Learned estimates of DFT results for known or invented materials (not calculations):

Within ML-r2SCAN+rVV10, C₁₆H₁₃N₃O₅S in P1̄, triclinic is found to have a distance to the next valence band of 0.069 eV.

CsTl₂InF₆ in R3̄, rhombohedral was studied in ML-r2SCAN, where its distance to the next valence band equals 0.088 eV.